1. Y$_3$Au$_8$Mg in No. 160: ML-r²SCAN interband ε2 (0.5 eV) 103
2. KSr$_2$Al$_2$F$_{11}$ in No. 139: ML-r2SCAN + SOC r2SCAN gap with the coupling 8.13 eV